Predictions of a model fitted to DFT (not calculations).

Ti3Al5In10Ni6 (space group No. 63) | ML-DFT (r2SCAN) | plasma frequency 2.45 eV
Sr8Y3Mg21Cu14Rh2 (space group No. 25) | ML-DFT (r2SCAN) | plasma frequency 3.32 eV
NiPd4AuAl2 (space group No. 123) | ML-DFT (r2SCAN) | plasma frequency 4.49 eV
LaTi5Cr3GaGe4 (space group No. 143) | ML-DFT (r2SCAN) | plasma frequency 1.63 eV
ThCa2IrN (space group No. 123) | ML-DFT (r2SCAN) | plasma frequency 4.01 eV
Hf2SnC (space group No. 194) | ML-r²SCAN, from the Fermi surface | mean plasma frequency 5.29 eV
Mg5Sc5Fe2 (space group R3) | ML-DFT (r2SCAN) | plasma frequency 2.15 eV
Sc3TiC2Se2 (space group P3m1) | ML-DFT (r2SCAN) | plasma frequency 2.59 eV
Zr3La2GeB8 (space group No. 187) | ML-DFT (r2SCAN) | plasma energy in r2SCAN 3.55 eV
Sr8Y25Mg12 (space group No. 139) | ML-DFT (r2SCAN) | plasma frequency 1.33 eV
BaNiCuBi (space group No. 160) | ML-DFT (r2SCAN) | plasma frequency 3.51 eV
ScW2Zn2 (space group No. 139) | ML-DFT (r2SCAN) | plasma frequency 4.54 eV
SrPd2InGa2 (space group P-3m1) | ML-DFT (r2SCAN) | plasma frequency 5.51 eV
TiZn5Ga6 (space group No. 65) | ML-DFT (r2SCAN) | plasma frequency 5.54 eV
Y2Ni2Si (space group No. 15) | ML-DFT (r2SCAN) | plasma frequency 2.54 eV
Ca6Be4Ni9Sb12Rh9 (space group No. 115) | ML-DFT (r2SCAN) | plasma frequency 3.13 eV
Sc6Zn3Ni4P8Au3 (space group No. 83) | ML-DFT (r2SCAN) | plasma frequency 2.45 eV
LaNiO3 (space group C2/c) | ML-r²SCAN+U | plasma frequency 1.96 eV
Fe7Ag49Pt22 (space group C2/m) | ML-DFT (r2SCAN) | plasma frequency 3.92 eV
Rh4Ir5 (space group I4/mmm) | ML-DFT (r2SCAN) | plasma frequency 8.20 eV
YCu2B (space group No. 63) | ML-DFT (r2SCAN) | plasma frequency 4.32 eV
La8Y3Sc3Cu3Pd2Ru5 (space group No. 99) | ML-DFT (r2SCAN) | plasma frequency 3.07 eV
TaPt6Mn (space group P4/mmm) | ML-DFT (r2SCAN) | plasma frequency 3.28 eV
Bi3Ag2Zn4 (space group No. 12) | ML-DFT (r2SCAN) | plasma frequency 4.64 eV